Surrogate-model predictions

Ru5Si3(010) deposited on V2AlC(0001) by surrogate r2SCAN+rVV10 => work of separation 5.5 J/m²
P6/mmm ZrB2(11-20) on Pnnm CrB4(101) by surrogate r2SCAN+rVV10 => work of separation 4.3 J/m²
Sr(0001) deposited on ErMg(110) by surrogate r2SCAN+rVV10 => work of separation 1.3 J/m²
TaB2(0001) deposited on HfTe3(001) by surrogate r2SCAN+rVV10 => work of separation 1.9 J/m²